Surrogate-model predictions for real and hypothetical materials:

triclinic CsFe3CuF14 (space group #1) by ML-r2SCAN and HSE06 => ε∞ 2.97
orthorhombic C2H2KN5O2 (space group #67) by ML-r2SCAN+rVV10 => electron band mass 8.1 m_e
film of tetragonal CoSn2(110) on hexagonal ZnO(11-20) by ML-r2SCAN+rVV10 with HSE06 band edges (remark: this method failed a lab check) => Ec − EF at the interface 0.09 eV
non-crystalline Zn17Al14.9Si9.5O58.5 by ML-r2SCAN+rVV10 (remark: a learned potential made the glass) => volumetric mass density 3.72 g cm⁻³
GaAs1−xSbx (x = 0.4375)–GaAs1−xPx (x = 0.8125) heterointerface, coherently strained to (001)-oriented Zn0.125Cd0.875Se by ML-HSE06 + SOC (remark: this method failed a lab check) => band offset CBM(GaAs0.1875P0.8125) − CBM(GaAs0.5625Sb0.4375) 0.00 eV
orthorhombic C2A (Ca2Al2O5) (space group #46), In replacing Ca (In_Ca) by ML-DD-RSH-CAM (remark: further charges may be stable) => (0/-1) defect level above the top of the valence band 5.41 eV
tetragonal Tm2Pd2Zn (space group #107), (110) face by ML-r2SCAN meta-GGA => work function 3.59 eV
monoclinic YbHf3Al3Ga16 (space group #11) by ML-r2SCAN meta-GGA => resistivity ρ at 300 K 29.2 uOhm cm
TiFe/amorphous HfO2 interface by ML-r2SCAN meta-GGA (remark: a learned potential made the glass; this method failed a lab check) => EWF 3.67 eV
cubic metallic rhodium (Rh) (space group #225), Ga as a dilute alloying solute by ML-r2SCAN meta-GGA => dissolution energy from the elemental solute -1.23 eV
monoclinic Sr2InNbO6 (space group #14), Cr replacing Nb (Cr_Nb) by ML-HSE06 hybrid DFT (remark: further charges may be stable) => (0/-1) defect level above the top of the valence band 1.54 eV
Cmcm NiB(010) on P63/mmc MnTe(10-10) by ML-r2SCAN+rVV10 with HSE06 band edges (remark: this method failed a lab check) => Ec − EF at the interface 0.86 eV